| formula | space group | theory | bulk modulus B [GPa] |
|---|---|---|---|
| PtAg₂Au₆ | C2/m | ML-DFT-r2SCAN | 151 |
| RbKTe₅ | Cm | ML-r2SCAN+rVV10 | 17 |
| LaNdCo2 | R3m | ML-DFT-PBEsol | 52 |
| W3Ni12Ge | P4/mmm | ML-DFT-r2SCAN | 251 |
| MnZn₄ | I4/m | ML-DFT-PBEsol | 113 |
| SmScO₃ | P6₃cm | ML-DFT-r2SCAN | 159 |
| MoW₃S₉O₃ | Pm | ML-DFT-r2SCAN | 34 |
| Y₃Rh₈Cu | R3m | ML-DFT-r2SCAN | 173 |
| ScCo₃Te₉As₃P₃ | P3m1 | ML-r2SCAN+rVV10 | 41 |
| Ni₃SnBi₂Te₈O₃₀ | P1̄ | ML-r2SCAN+U+rVV10 | 112 |
| Mn2SiO4 | Fd-3m | ML-r2SCAN+U | 180 |
| Ta₂InGaMo₈ | P1 | ML-DFT-r2SCAN | 227 |
| Cs2SrYbSb2 | P-4m2 | ML-r2SCAN+rVV10 | 21 |
| Sc6MoGe2 | P-62m | ML-DFT-r2SCAN | 83 |
| Cd4Mg3BeSe8 | P2221 | ML-r2SCAN+rVV10 | 55 |
| CsLa₃Te₅ | C2/m | ML-DFT-r2SCAN | 25 |
| Hf₂Ta₇C₂N₅ | C2/m | ML-DFT-r2SCAN | 304 |
| Mg6CrO8 | Fm-3m | ML-r2SCAN+U | 151 |
| TlCo₇Cr₇GeSb₈O₄₈ | C2 | ML-r2SCAN+U | 207 |
| Li2PtIn | P4/nmm | ML-DFT-r2SCAN | 64 |
| Li₆Ti₁₂Cu₂B₃₂Br | R3̄m | ML-DFT-r2SCAN | 113 |
| Sr2Ge(AsO4)2 | C2/m | ML-r2SCAN+U | 72 |
| CaRh₃P | Pm3̄m | ML-DFT-r2SCAN | 169 |
| ordered HfGa₀.₅Al₀.₅ | P2₁/m | ML-DFT-r2SCAN | 127 |